Estimated by a model fitted to DFT

Task: estimate the ML-predicted r2SCAN+rVV10 result for Sb2Te(0001)/rhenium(0001).
Answer: separation work 1.83 J/m2

Task: estimate the ML-predicted r2SCAN+rVV10 result for Fd-3m C(100) on R-3 ZnTiO3(10-14).
Answer: separation work 2.19 J/m2

Task: estimate the ML-predicted r2SCAN+rVV10 result for vanadium phosphide (10-10)/tungsten ditelluride (001).
Answer: separation work 0.38 J/m2

Task: estimate the ML-predicted r2SCAN+rVV10 result for barium trisulfide (001)/barium hexafluorosilicate (10-10).
Answer: separation work 0.47 J/m2

Task: estimate the ML-predicted r2SCAN+rVV10 result for yttrium(0001) in contact with Sn-terminated 211 MAX-structured zirconium tin carbide (0001) (remark: this method has passed no lab check, and failed one on pairs that react).
Answer: ideal work of separation (W_sep) 3.03 J/m2

Task: estimate the ML-predicted r2SCAN+rVV10 result for AuSn(0001)/tantalum diboride (10-11).
Answer: separation work 2.09 J/m2

Q: What does ML-predicted r2SCAN+rVV10 give for iridium oxide (110)/lead telluride (100) (remark: this method failed a lab check: work of separation)?
A: The separation work is 1.32 J/m2.

Q: What does ML-predicted r2SCAN+rVV10 give for niobium digermanide (0001)/titanium carbide (100)?
A: The separation work is 2.3 J/m2.

Q: What does ML-predicted r2SCAN+rVV10 give for indium bismuthide (102)/arsenic telluride (201) (remark: this method failed a lab check: work of separation)?
A: The separation work is 0.32 J/m2.

Task: estimate the ML-predicted r2SCAN+rVV10 result for HoRh(110)/copper niobium selenide (110) (remark: this method failed a lab check: work of separation).
Answer: separation work 1.74 J/m2

Q: What does ML-predicted r2SCAN+rVV10 give for lanthanum antimonide (100)/Sr2Sn(100) (remark: this method failed a lab check: work of separation)?
A: The separation work is 0.7 J/m2.

Q: What does ML-predicted r2SCAN+rVV10 give for thallium bismuth sulfide (10-14)/arsenic pentoxide (100)?
A: The separation work is 1.24 J/m2.